Surrogate-model predictions

4H-silicon carbide, Sc–Pt complex (Sc_Si–Pt_Si) by ML-hybrid DFT (HSE06) => binding energy (positive if they attract) (Pt_Si(0) + Sc_Si(0) → Pt_Si–Sc_Si(0)) 0.57 eV
C-type scandia, Zr–Ga complex (Zr_Sc–Ga_Sc) by ML-predicted hybrid DFT (HSE06) => binding energy (positive if they attract) (between neutral defects) 0.23 eV
monoclinic hafnia, Te–Sn complex (Te_O–Sn_Hf) by ML-hybrid DFT (HSE06) => binding energy (positive if they attract) (Fermi level at mid-gap) 0.78 eV
beta-silicon nitride [P63/m], vacancy–Be complex (V_Si–Be_Si) by ML-estimated hybrid DFT (HSE06) => binding energy (positive if they attract) (Be_Si(-1) + v_Si(0) → Be_Si–v_Si(-1)) 1.09 eV
wurtzite aluminum nitride [P63mc], Mg–As complex (Mg_Al–As_N) by estimated hybrid DFT (HSE06) => binding energy (positive if they attract) (Fermi level at mid-gap) -0.12 eV
alpha-gallium nitride, Ta–In complex (Ta_Ga–In_Ga) by estimated hybrid DFT (HSE06) => binding energy (positive if they attract) (In_Ga(0) + Ta_Ga(+1) → In_Ga–Ta_Ga(+1)) 0.11 eV
anatase titanium dioxide, F–Al complex (F_i–Al_Ti) by ML-predicted hybrid DFT (HSE06) => binding energy (positive if they attract) (Fermi level at the host's own trapped hole's level) 0.36 eV
HZO [Pc], Sr–Al complex (Sr_Hf–Al_Zr), atomically ordered alloy by ML-estimated hybrid DFT (HSE06) => binding energy (positive if they attract) (Al_Zr(-1) + Sr_Hf(-2) → Al_Zr–Sr_Hf(-3)) 0.04 eV
cubic gallium arsenide, Si–Mo complex (Si_As–Mo_Ga) by estimated hybrid DFT (HSE06) => binding energy (positive if they attract) (between neutral defects) 1.33 eV
β-gallium(III) oxide, Li–Zr complex (Li_i–Zr_Ga) by surrogate hybrid DFT (HSE06) => binding energy (positive if they attract) (between neutral defects) -0.39 eV
silicon-I, Ni–Ni complex (Ni_i–Ni_i) by ML-estimated hybrid DFT (HSE06) => binding energy (positive if they attract) (Ni_i(0) + Ni_i(0) → Ni_i–Ni_i(0)) 0.12 eV
zinc-blende InP [F-43m], C on P's site next to Ga on P's site by surrogate hybrid DFT (HSE06) => binding energy (positive if they attract) (Fermi level at mid-gap) 0.51 eV
zinc-blende SiGe [F-43m], P on Ge's site next to interstitial Ni, an ordered alloy by surrogate hybrid DFT (HSE06) => binding energy (positive if they attract) (between neutral defects) 0.13 eV
2H-molybdenum disulphide, Ta–Al complex (Ta_Mo–Al_Mo) by ML-predicted hybrid DFT (HSE06) => binding energy (positive if they attract) (Fermi level at the valence band's top) -0.12 eV
disilicon dinitride oxide [Cmc21], Ti–Sb complex (Ti_Si–Sb_Si) by estimated hybrid DFT (HSE06) => binding energy (positive if they attract) (Sb_Si(-1) + Ti_Si(0) → Sb_Si–Ti_Si(-1)) 0.54 eV
tungstenite (tungsten disulfide) [P63/mmc], Sc–Ge complex (Sc_W–Ge_W) by ML-predicted hybrid DFT (HSE06) => binding energy (positive if they attract) (Fermi level at the valence band's top) 0.14 eV
calcium fluoride [Fm-3m], Be–Mn complex (Be_i–Mn_Ca) by ML-estimated hybrid DFT (HSE06) => binding energy (positive if they attract) (Fermi level at the conduction band's bottom) 0.87 eV
zincite (zinc oxide), Si–Mo complex (Si_O–Mo_Zn) by estimated hybrid DFT (HSE06) => binding energy (positive if they attract) (between neutral defects) 0.86 eV
α-quartz silica, Cu–N complex (Cu_i–N_O) by estimated hybrid DFT (HSE06) => binding energy (positive if they attract) (N_O(-1) + Cu_i(+1) → N_O–Cu_i(0)) 2.01 eV
α-aluminum oxide [R-3c], Li–F complex (Li_Al–F_O) by ML-predicted hybrid DFT (HSE06) => binding energy (positive if they attract) (F_O(+1) + Li_Al(0) → F_O–Li_Al(+1)) 0.86 eV
ZrSiO4 [I41/amd], Sr on Si's site next to Zn on Zr's site by estimated hybrid DFT (HSE06) => binding energy (positive if they attract) (between neutral defects) 2.18 eV
rutile germania, Zr–Ga complex (Zr_Ge–Ga_O) by ML-estimated hybrid DFT (HSE06) => binding energy (positive if they attract) (Ga_O(-1) + Zr_Ge(0) → Ga_O–Zr_Ge(-1)) -0.1 eV
IGZO [P2/m], P–Al complex (P_In–Al_Ga), atomically ordered alloy by ML-estimated hybrid DFT (HSE06) => binding energy (positive if they attract) (Fermi level at the valence band's top) 0.08 eV
cubic indium(III) oxide, Mn–Ga complex (Mn_In–Ga_O) by estimated hybrid DFT (HSE06) => binding energy (positive if they attract) (Ga_O(0) + Mn_In(0) → Ga_O–Mn_In(0)) 1.2 eV
monoclinic zirconium dioxide, W–Mg complex (W_Zr–Mg_Zr) by ML-hybrid DFT (HSE06) => binding energy (positive if they attract) (Mg_Zr(-2) + W_Zr(+2) → Mg_Zr–W_Zr(0)) 1.09 eV
rutile SnO2 [P42/mnm], C on O's site next to interstitial Li by surrogate hybrid DFT (HSE06) => binding energy (positive if they attract) (between neutral defects) 1.28 eV
boron nitride [F-43m], vanadium interstitial paired with a C-on-B substitution by surrogate hybrid DFT (HSE06) => binding energy (positive if they attract) (C_B(+1) + vanadium_i(+2) → C_B–vanadium_i(+3)) -0.93 eV
wurtzite beryllium oxide, vacancy–C complex (V_Be–C_Be) by ML-hybrid DFT (HSE06) => binding energy (positive if they attract) (C_Be(+2) + v_Be(-2) → C_Be–v_Be(0)) 3.16 eV
rhombohedral perovskite LAO, vacancy–P complex (V_La–P_La) by estimated hybrid DFT (HSE06) => binding energy (positive if they attract) (P_La(+2) + v_La(-3) → P_La–v_La(-1)) 1.35 eV
diamond-cubic Ge [Fd-3m], Au on Ge's site next to C on Ge's site by ML-estimated hybrid DFT (HSE06) => binding energy (positive if they attract) (Au_Ge(-1) + C_Ge(0) → Au_Ge–C_Ge(-1)) 0.28 eV